Estimates, from a fitted model

Columns: ML-estimated high-frequency dielectric constant; ML-estimated atomic volume [Å³ per atom]; ML-estimated band gap [eV]
Au0.05Li2O0.95 | 2.9, 8.56, 4.59
Al0.74In0.26N | 4.6, 11.56, 3.92
Er2W3O12 | 3.8, 14.29, 3.91
Ba2Cu(ClO)2 | 4.4, 20.1, 2.08
CaTi4Zn3O12 | 5.4, 10.43, 3.07
Cl4I6Se3Te7 | 8, 34.2, 1.45
Er3CoAlS7 | 6.1, 19.91, 1.58
La0.064Al0.576In0.13Ga0.23N | 4.8, 11.82, 3.82